None of the values below was calculated or measured; each is a machine-learned estimate of what the named method would yield. Some random noise has been added.

At the ML-r2SCAN level, the segregation energy (negative when the best interface site is more stable than a site inside the semiconductor) for interstitial Fe at the junction of amorphous La0.6Al0.4O1.5 and Ge(001) (remark: an idealized interface; a learned potential made the glass) is -1.8 eV.
The ML-r2SCAN energy of segregation (dopant at the optimal interface site minus dopant in the semiconductor) for the Bi-on-Si substitution at the interface of Ni3Sb on Si(001) (remark: an idealized interface) is -1.1 eV.
The ML-r2SCAN segregation energy (dopant energy at the best interface site minus that inside the semiconductor) for Al at a site normally held by Si at the boundary between SiGe(001) and a film of TaSn2 (relaxed from COD 1527604) (remark: an idealized interface) is -0.7 eV.
Result for one C atom in place of a host Si atom at the Nb3Sn/Si(110) interface (remark: an idealized interface), ML-r2SCAN level, segregation energy (final minus initial energy as the dopant leaves the semiconductor interior for the best interface site): about -1.0 eV.
Based on ML-r2SCAN, the segregation energy (final minus initial energy as the dopant leaves the semiconductor interior for the best interface site) for Hf at an interstitial site at the interface between amorphous Zr0.6Tm0.4O1.54N0.17 and Si(001) (remark: an idealized interface; a learned potential made the glass) is estimated at -8.25 eV.
The ML-r2SCAN result for the interfacial segregation energy of an interstitial Au atom at an interface site in the ZrW2/Si(001) stack (remark: an idealized interface) is -2.7 eV.
The table lists the ML-r2SCAN interfacial segregation energy for the Cl interstitial at the interface of Ni2Ge on Ge(110) (remark: an idealized interface) as about -2.9 eV.
Applied to Ti2In5 on Si(001) with Sn on a host lattice site at the interface (remark: an idealized interface), ML-r2SCAN gives the minimum segregation energy (interface minus semiconductor interior, at the most favourable site) as -0.8 eV.
The ML-r2SCAN data give the interface segregation energy for the Te-on-Si substitution at the interface that Si(001) forms with Sc5Sn3 (remark: an idealized interface) as -2.6 eV.
In ML-r2SCAN, the minimum segregation energy (interface minus semiconductor interior, at the most favourable site) associated with interstitial Nb at an interface site in the W (bcc)/Si(110) stack (remark: an idealized interface) is about -1.7 eV.
With the ML-r2SCAN functional, the solute segregation energy (energy with the dopant at its preferred interface site less that with it in the semiconductor) for one Mn atom in an interstitial position at the buried interface of PtSi-covered SiGe(110) (remark: an idealized interface) works out to -1.8 eV.
This section concerns C substituting for Si sitting between the Ta2B film and the Si(001) surface (remark: an idealized interface), whose segregation energy per dopant atom in ML-r2SCAN is -0.6 eV.
For a system consisting of Cr at an interstitial site at the boundary between Si(001) and a film of Pt3Sn (remark: an idealized interface), the ML-r2SCAN solute segregation energy (energy with the dopant at its preferred interface site less that with it in the semiconductor) is -1.84 eV.
We consider the Cl_i defect at the Si(001) face beneath a layer of ScPt3 (remark: an idealized interface), for which the ML-r2SCAN interface segregation energy (referenced to the dopant inside the semiconductor, negative if the best interface site attracts it) is -3.0 eV.
As for the Ge_Si substitutional defect at the interface that Si(111) forms with Yb (remark: an idealized interface), the segregation energy with ML-r2SCAN comes out at about 0.3 eV.
ML-r2SCAN interface segregation energy (lowest-energy interface site minus semiconductor bulk site) for an extra Mn atom between lattice sites at the plane of contact between amorphous Sn0.6Zn0.4O1.6 and Si(001) (remark: an idealized interface; a learned potential made the glass): -0.8 eV.
